Surrogate-model predictions

With ML-predicted r²SCAN+rVV10, we obtain for Immm Ti3B4(001) on Fm-3m CeO2(110) (remark: this method failed a lab check: work of separation) a work of separation of 2.82 J/m².

With ML-predicted r²SCAN+rVV10, we obtain for the NbAu<sub>2</sub>(11-20)/Co<sub>3</sub>O<sub>4</sub>(110) interface (remark: this method failed a lab check: work of separation) a work of separation of 2.51 J/m².

Calculations on the Nb<sub>3</sub>Ge(110)/InAs(110) interface with ML-predicted r²SCAN+rVV10 (remark: this method failed a lab check: work of separation) yield a work of separation of 2.79 J/m².

With ML-predicted r²SCAN+rVV10, we obtain for the Ta(110)/Pm(0001) interface a work of separation of 3.04 J/m².

With ML-predicted r²SCAN+rVV10, we obtain for P-3m1 TiTe2(0001) on Pnma MoGe2(101) a work of separation of 0.95 J/m².

Calculations on the Co<sub>2</sub>FeAl(111)/ZrSiS(001) interface with ML-predicted r²SCAN+rVV10 yield a work of separation of 1.86 J/m².

Calculations on the Li(100)/TaSb<sub>2</sub>(10-1) interface with ML-predicted r²SCAN+rVV10 yield a work of separation of 1.8 J/m².

Calculations on the ZrAl<sub>3</sub>(101)/RhTe(10-10) interface with ML-predicted r²SCAN+rVV10 yield a work of separation of 2.25 J/m².

With ML-predicted r²SCAN+rVV10, we obtain for the CuAu<sub>3</sub>(100)/Rh(100) interface a work of separation of 3.71 J/m².

With ML-predicted r²SCAN+rVV10, we obtain for the Pt(100)/FeAl<sub>6</sub>(001) interface a work of separation of 5.67 J/m².

With ML-predicted r²SCAN+rVV10, we obtain for the Pd<sub>7</sub>Se<sub>4</sub>(110)/LaZn<sub>5</sub>(10-10) interface a work of separation of 3.04 J/m².

With ML-predicted r²SCAN+rVV10, we obtain for the Mo(110)/WO<sub>3</sub>(−101) interface (remark: this method failed a lab check: a work of adhesion's change between two substrates) a work of separation of 1.37 J/m².